1. orthorhombic Al2HfO5 [No. 63], Ge-for-Hf substitution (Ge_Hf), under the most favorable growth conditions for the defect: ML-r²SCAN with HSE06 band edges (remark: further charges may be stable) formation energy with the Fermi level at midgap 0.8 eV
2. monoclinic Be2Sn2AsP3 [No. 5], H interstitial defect (H_i): an ML model of the study of a defect (r²SCAN, against HSE06's band edges) (remark: further charges may be stable) defect formation energy E_f (E_F at midgap, most favorable chemical potentials) 1.8 eV